According to ML-G0W0 with spin-orbit coupling, PaKAs2 (R-3m) has a predicted energy band gap of 1.82 eV.
According to ML-DFT-HSE06, PH4CsCl2 (I4_1/amd) has a predicted energy band gap of 6.06 eV.